## BaNi2H6 (P4/mmm)
ML-DFT (r2SCAN) results
reflectance (633 nm): 38.2 %

## Au2AgMn (P4/mmm)
ML-DFT (r2SCAN) results
reflectance (633 nm): 71.8 %